{"compound": "TlUO3", "space_group": "Pm-3m", "method": "ML-r2SCAN", "predicted Eg (direct) [eV]": 1.69}
{"compound": "monoclinic PrMo(PO4)2", "space_group": "C2/m, No. 12", "method": "ML-HSE06", "remark": "4f levels left out", "predicted Eg (direct) [eV]": 3.99}
{"compound": "rhombohedral Ba2N2Te", "space_group": "R-3m, No. 166", "method": "ML-r²SCAN+rVV10", "predicted Eg (direct) [eV]": 0.73}
{"compound": "orthorhombic CsRbAsP2", "space_group": "Fmmm, No. 69", "method": "ML-HSE06", "predicted Eg (direct) [eV]": 1.25}